# Estimates from a network trained on simulations for real and hypothetical materials (not calculations)

Compound  Symmetry  Theory  Elastic tensor component C13 [GPa]
PrIr4In4  P4_2/n, tetragonal  ML-r²SCAN  111